AuGeS3Y(112) (space group Cmcm), from the bulk band edges
functional: ML-hybrid DFT (HSE06)
electron affinity: 4.1 eV

AgCu2Pt8 (space group C2/m)
functional: ML-DFT (r2SCAN)
rms band velocity at the Fermi level: 2.7 ×10⁵ m/s